Estimated by a model fitted to DFT

formula  functional  remark  work of separation [J/m²]
CuPd(110) on SrO-terminated SrTiO3(001)  estimated r²SCAN+rVV10  this method failed a lab check: a work of adhesion's change between two substrates  1.04
YAg(111) on IrO2(100)  estimated r²SCAN+rVV10  -  6.07
I41/amd ZrSiO4(100) on P63mc InN(10-10)  estimated r²SCAN+rVV10  -  0.96
Ru7B3(0001) on Ti5Si3(0001)  estimated r²SCAN+rVV10  -  5.44
Sc5Si3(0001) on CsN3(100)  estimated r²SCAN+rVV10  this method failed a lab check: work of separation  1.22
V(110) on O-terminated PdCoO2(0001)  estimated r²SCAN+rVV10  this method has passed no lab check, and failed one on pairs that react  6.38
CoSn2(110) on MgGeP2(101)  estimated r²SCAN+rVV10  this method failed a lab check: work of separation  1.34
ThIr5(0001) on Tb(0001)  estimated r²SCAN+rVV10  -  5.55
Cu(100) on MnF2(100)  estimated r²SCAN+rVV10  this method failed a lab check: work of separation  0.6
BaS3(100) on KZnF3(100)  estimated r²SCAN+rVV10  -  0.81
Ti2N(210) on Cu2GeTe3(010)  estimated r²SCAN+rVV10  -  2.13
Ir(100) on ScAlN2(010) [wurtzite (10-10)]  estimated r²SCAN+rVV10  this method failed a lab check: work of separation  3.19
Tm(0001) on Ti2Se(010)  estimated r²SCAN+rVV10  -  3.1
Po(100) on TiAl3(001)  estimated r²SCAN+rVV10  -  1.86
ErAs(100) on CuAl2(101)  estimated r²SCAN+rVV10  -  1.39
bcc W(111) on K3P(10-10)  estimated r²SCAN+rVV10  this method failed a lab check: work of separation  1.11
Pt(001) on ScPO4(100)  estimated r²SCAN+rVV10  this method failed a lab check: a work of adhesion's change between two substrates  0.76
P63/mmc Be(0001) on P63/mmc Cr2AlC(0001)  estimated r²SCAN+rVV10  -  4.95
KZnF3(100) on Rh2O3(100)  estimated r²SCAN+rVV10  -  1.15
Pmmn Ag3Sn(100) on Pm-3m TmAu(111)  estimated r²SCAN+rVV10  -  2.15
Pm-3m YAg(110) on P6/mmm TiB2(10-12)  estimated r²SCAN+rVV10  -  3.24
RuAl(111) on K2SiF6(111)  estimated r²SCAN+rVV10  this method failed a lab check: work of separation  0.29
TiAl(101) on HfB2(11-20)  estimated r²SCAN+rVV10  -  3.98
Os(0001) on ZrTe(11-20)  estimated r²SCAN+rVV10  -  2.92